# Estimates from a network trained on simulations for known or invented materials

compound; theory; remark; work of separation with slabs frozen at the interface geometry [J/m^2]
crystalline V3Pb/HfSiO4 stack; ML-r2SCAN; a learned potential made the glass; 1.18